Estimates, from a fitted model

# ML-estimated C12 [GPa]; ML-estimated energy of formation [eV per atom]; ML-estimated bulk modulus B [gigapascals]
LiBr0.26Cl0.74 = 22 -2.04 32
SiC2Mo5 = 200 -0.23 280
LaMo3 = 100 0.12 150
LiFeF4 = 48 -2.77 61
HoFe2B2C = 120 -0.46 180
Pb0.7Bi0.3 = 41 -0.05 41
YbMn = 19 -0.08 40
Fe2.925Ca0.081Mg0.069Al1.9Ge0.6Si2.4O12 = 110 -2.66 180